According to ML-r²SCAN, W₂Te₃ (No. 12) (remark: without LO-TO splitting) has a highest optical phonon frequency at Γ of 241 cm^-1.
According to ML-r2SCAN+rVV10, CH5B9Br5Rb (P4/nmm) (remark: without LO-TO splitting) has a highest optical phonon frequency at Γ of 2913 cm^-1.
At the ML-r2SCAN0 level, InY₃O₆ (No. 206) (remark: without LO-TO splitting) shows a highest optical phonon frequency at Γ of 602 cm^-1.
According to ML-PBEsol+U, HgRe₂MgLi₂O₁₀ (No. 2) (remark: without LO-TO splitting) has a highest optical phonon frequency at Γ of 970 cm^-1.
At the ML-r²SCAN level, Hg₂Ge₂AsP₃ (No. 5) (remark: without LO-TO splitting) shows a highest optical phonon frequency at Γ of 370 cm^-1.
At the ML-r2SCAN+rVV10 level, Y₂BaS₄ (No. 122) (remark: without LO-TO splitting) shows a highest optical phonon frequency at Γ of 302 cm^-1.
According to ML-HSE06, Ti7Sn16GeO32 (I222) (remark: without LO-TO splitting) has a highest optical phonon frequency at Γ of 779 cm^-1.
According to ML-r²SCAN, InAuCu₂S₄ (No. 121) (remark: without LO-TO splitting) has a highest optical phonon frequency at Γ of 330 cm^-1.
At the ML-PBEsol level, TiHf₉Si₂O₂₄ (No. 12) (remark: without LO-TO splitting) shows a highest optical phonon frequency at Γ of 911 cm^-1.
According to ML-r2SCAN+rVV10, Ac₂CsF₇ (No. 2) (remark: without LO-TO splitting) has a highest optical phonon frequency at Γ of 403 cm^-1.
At the ML-r2SCAN+U level, Be₂K₂Rb₄O₅ (No. 12) (remark: without LO-TO splitting) shows a highest optical phonon frequency at Γ of 1053 cm^-1.
At the ML-r2SCAN+rVV10 level, Sn₂InBiSe₅ (No. 36) (remark: without LO-TO splitting) shows a highest optical phonon frequency at Γ of 221 cm^-1.
At the ML-r²SCAN level, KHfS2F (P21/m) (remark: without LO-TO splitting) shows a highest optical phonon frequency at Γ of 499 cm^-1.
According to ML-r²SCAN, SnCr₂Cu₂O₆ (No. 12) (remark: without LO-TO splitting) has a highest optical phonon frequency at Γ of 706 cm^-1.
At the ML-r2SCAN0 level, InKTeSeO₆ (No. 62) (remark: without LO-TO splitting) shows a highest optical phonon frequency at Γ of 918 cm^-1.
At the ML-r²SCAN level, MgP₄Te (No. 4) (remark: without LO-TO splitting) shows a highest optical phonon frequency at Γ of 484 cm^-1.
According to ML-r²SCAN, WZnCa₂N₄ (No. 15) (remark: without LO-TO splitting) has a highest optical phonon frequency at Γ of 940 cm^-1.
At the ML-r2SCAN+rVV10 level, SnAg₂CaO₄ (No. 121) (remark: without LO-TO splitting) shows a highest optical phonon frequency at Γ of 639 cm^-1.
At the ML-HSE06 level, SnHfS₃ (No. 136) (remark: without LO-TO splitting) shows a highest optical phonon frequency at Γ of 347 cm^-1.
At the ML-r²SCAN level, high-temperature tetragonal NiLa₂O₄ (remark: without LO-TO splitting) shows a highest optical phonon frequency at Γ of 660 cm^-1.
According to ML-r²SCAN, GeB5O7F3 (Cmc21) (remark: without LO-TO splitting) has a highest optical phonon frequency at Γ of 1448 cm^-1.
At the ML-r²SCAN level, Mg7In6Cu3Ag (C2) (remark: without LO-TO splitting) shows a highest optical phonon frequency at Γ of 253 cm^-1.
At the ML-r2SCANh level, BaSiAs16S20 (P21/c) (remark: without LO-TO splitting) shows a highest optical phonon frequency at Γ of 479 cm^-1.
At the ML-r²SCAN level, Ga2(SeO4)3 (R-3) (remark: without LO-TO splitting) shows a highest optical phonon frequency at Γ of 1007 cm^-1.
At the ML-PBE0 level, CsNa2BO3 (Pmmn) (remark: without LO-TO splitting) shows a highest optical phonon frequency at Γ of 1260 cm^-1.
At the ML-r2SCAN0 level, Pb₂Ge₇O₁₆ (No. 148) (remark: without LO-TO splitting) shows a highest optical phonon frequency at Γ of 913 cm^-1.
According to ML-r²SCAN, Si3N4 (R3c) (remark: without LO-TO splitting) has a highest optical phonon frequency at Γ of 1111 cm^-1.
At the ML-r²SCAN level, Ag₃Ni₃MnTe₃S₄ (No. 5) (remark: without LO-TO splitting) shows a highest optical phonon frequency at Γ of 335 cm^-1.
At the ML-r²SCAN level, PdBa₃O₄ (No. 139) (remark: without LO-TO splitting) shows a highest optical phonon frequency at Γ of 513 cm^-1.
At the ML-r2SCAN+rVV10 level, Ca₂Sr₂As₃ (No. 12) (remark: without LO-TO splitting) shows a highest optical phonon frequency at Γ of 255 cm^-1.
According to ML-r2SCAN+rVV10, Ni₁₂V₂P₆O₃₁ (No. 4) (remark: without LO-TO splitting) has a highest optical phonon frequency at Γ of 1121 cm^-1.
At the ML-r2SCAN+D4 level, TeO₃ (No. 62) (remark: without LO-TO splitting) shows a highest optical phonon frequency at Γ of 865 cm^-1.